{"formula": "P4₂/mnm SnO₂ (100) with a P4/mbm Hf₃Si₂ (100) overlayer, fit 2", "xc": "ML-r2SCAN+rVV10", "remark": "this method failed a lab check", "work of separation per unit area [J m-2]": 4.33}
{"formula": "hexagonal AlZr₂B₂ (112̄0) surface", "sg": "P6̄m2", "xc": "ML-DFT (r2SCAN)", "surface formation energy [J m-2]": 2.22}
{"formula": "orthorhombic barium metaniobate", "sg": "Pbam", "xc": "ML-DFT (r2SCAN)", "isotope-pure κph at room temperature, averaged over directions (BTE, r2SCAN) [W/m-K]": 3.6}
{"formula": "a-ZrO₂/crystalline W₃InN₄ interface, with 4.5 interfacial O atoms per nm²", "xc": "ML-DFT (r2SCAN)", "remark": "a learned potential made the glass", "rigid work of separation [J m-2]": 3.86}
{"formula": "In₀.₁₈₇₅Ga₀.₈₁₂₅As₀.₆₈₇₅Sb₀.₃₁₂₅/AlAs₀.₆₈₇₅Sb₀.₃₁₂₅, coherently strained to (001)-oriented In₀.₅₆₂₅Al₀.₄₃₇₅P", "xc": "ML-HSE06 + SOC", "remark": "this method failed a lab check", "valence band step from AlAs₀.₆₈₇₅Sb₀.₃₁₂₅ to In₀.₁₈₇₅Ga₀.₈₁₂₅As₀.₆₈₇₅Sb₀.₃₁₂₅ [eV]": 0.53}
{"formula": "orthorhombic K₃Na₃BIr₂C (0 1 1) surface", "sg": "Cmcm", "xc": "ML-DFT (r2SCAN)", "surface formation energy [J m-2]": 0.25}
{"formula": "rhombohedral CsRbB₂F₈", "sg": "R3̄m", "xc": "ML-DFT (r2SCAN)", "predicted band gap Eg [eV]": 7.71}
{"formula": "Sr2RuP18H18Br2Cl4", "sg": "P-1", "xc": "ML-hybrid DFT (HSE06)", "predicted band gap Eg [eV]": 3.45}
{"formula": "orthorhombic Cu₃SeCl₂ (1 0 0) surface", "sg": "Imm2", "xc": "ML-r2SCAN+D4", "vacuum work function [eV]": 5.58}
{"formula": "Ti₇₆In₂₄ glass", "xc": "ML-r2SCAN+rVV10", "remark": "a learned potential made the glass", "mass per unit volume [g cm⁻³]": 5.48}
{"formula": "cubic Cr₄InNiSe₈", "sg": "F4̄3m", "case": "Vac_In migration, ion charge: 2, path: the easiest", "xc": "ML-r2SCAN on a learned potential's paths", "migration energy [eV]": 1.15}
{"formula": "orthorhombic ZnSr₂Ba₂O₅", "sg": "Immm", "xc": "ML-DFT (r2SCAN)", "predicted band gap Eg [eV]": 2.45}